{"formula": "Fe₄IrMnPd₂", "sg": "P4₃32, No. 212", "xc": "ML-r²SCAN", "optical absorption per unit volume of a small spherical particle in water between 400 and 700 nm [μm²/μm³]": 12.8}
{"formula": "Ni₅ScTi₄", "sg": "P4/mmm, No. 123", "xc": "ML-r²SCAN", "optical absorption per unit volume of a small spherical particle in water between 400 and 700 nm [μm²/μm³]": 12.5}
{"formula": "BCaIr", "sg": "I4/mmm, No. 139", "xc": "ML-r²SCAN", "optical absorption per unit volume of a small spherical particle in water between 400 and 700 nm [μm²/μm³]": 18.2}
{"formula": "Cu2In", "sg": "C2/m", "xc": "ML-r2SCAN+rVV10", "optical absorption per unit volume of a small spherical particle in water between 400 and 700 nm [μm²/μm³]": 14.8}
{"formula": "Ru3CSe3", "sg": "P21/m", "xc": "ML-r²SCAN", "optical absorption per unit volume of a small spherical particle in water between 400 and 700 nm [μm²/μm³]": 12.3}
{"formula": "BiGe₂MgZr₄", "sg": "P6̄m2, No. 187", "xc": "ML-r²SCAN", "optical absorption per unit volume of a small spherical particle in water between 400 and 700 nm [μm²/μm³]": 13.9}
{"formula": "FNSn₂Sr₆", "sg": "Fm3̄m, No. 225", "xc": "ML-r2SCAN+rVV10", "optical absorption per unit volume of a small spherical particle in water between 400 and 700 nm [μm²/μm³]": 11.9}
{"formula": "AuZr4Pd5", "sg": "P4/mmm", "xc": "ML-r²SCAN", "optical absorption per unit volume of a small spherical particle in water between 400 and 700 nm [μm²/μm³]": 21.0}
{"formula": "In₃Se₄", "sg": "P3̄m1, No. 164", "xc": "ML-r²SCAN", "optical absorption per unit volume of a small spherical particle in water between 400 and 700 nm [μm²/μm³]": 7.15}
{"formula": "Ba₂GaNi₂", "sg": "Immm, No. 71", "xc": "ML-r²SCAN", "optical absorption per unit volume of a small spherical particle in water between 400 and 700 nm [μm²/μm³]": 19.8}
{"formula": "B₈CMgNi₂₀Ti₃", "sg": "P6̄m2, No. 187", "xc": "ML-r²SCAN", "optical absorption per unit volume of a small spherical particle in water between 400 and 700 nm [μm²/μm³]": 13.8}
{"formula": "Mg4InGa3", "sg": "Ia-3d", "xc": "ML-r²SCAN", "optical absorption per unit volume of a small spherical particle in water between 400 and 700 nm [μm²/μm³]": 9.2}
{"formula": "S₂Ti₅", "sg": "C2/c, No. 15", "xc": "ML-r²SCAN", "optical absorption per unit volume of a small spherical particle in water between 400 and 700 nm [μm²/μm³]": 13.7}
{"formula": "B₆PdSc₂", "sg": "Pbam, No. 55", "xc": "ML-r²SCAN", "optical absorption per unit volume of a small spherical particle in water between 400 and 700 nm [μm²/μm³]": 14.9}
{"formula": "YRu2Ga3", "sg": "R-3m", "xc": "ML-r²SCAN", "optical absorption per unit volume of a small spherical particle in water between 400 and 700 nm [μm²/μm³]": 19.4}
{"formula": "BaLa4Mg5", "sg": "P4/mmm", "xc": "ML-r²SCAN", "optical absorption per unit volume of a small spherical particle in water between 400 and 700 nm [μm²/μm³]": 22.8}